Machine-learning estimates, not calculations

{"compound": "monoclinic Cu2GeSe3(010) with a cubic AuZn(110) overlayer", "method": "estimated r²SCAN+rVV10", "remark": "this method failed a lab check: work of separation", "work of separation W_sep [J/m^2]": 1.24}
{"compound": "orthorhombic InS(010) with a hexagonal ZrNi3(0001) overlayer", "method": "estimated r²SCAN+rVV10", "remark": "this method failed a lab check: work of separation", "work of separation W_sep [J/m^2]": 2.49}